Learned estimates of DFT results for real and hypothetical materials (not calculations).

ML-r2SCAN+rVV10 run on NaTaO3(001) with a CuZn(110) overlayer (remark: this method failed a lab check) finished: work of separation (WoS) = 0.75 J/m^2
ML-r2SCAN+rVV10 run on Ti-terminated Ti2AlN(0001) with a V(110) overlayer (remark: this method failed a lab check) finished: work of separation (WoS) = 5.01 J/m^2